Machine-learning estimates, not calculations

Cmcm TiSi2(001) on R-3m CdCl2(0001) by ML-r²SCAN+rVV10 (remark: this method failed a lab check: work of separation) -> work of separation W$_{sep}$ 0.3 J/m2
K (110) on Y$_2$Si$_2$O$_7$ (110) (thortveitite type) by ML-r²SCAN+rVV10 (remark: this method failed a lab check: a work of adhesion's change between two substrates) -> work of separation W$_{sep}$ 0.5 J/m2
rhombohedral SrCN$_2$ (01-12)/tetragonal CdGeAs$_2$ (100) interface by ML-r²SCAN+rVV10 -> work of separation W$_{sep}$ 0.6 J/m2
cubic AlP (111)A/trigonal SrMg$_2$As$_2$ (0001) interface by ML-r²SCAN+rVV10 -> work of separation W$_{sep}$ 1.2 J/m2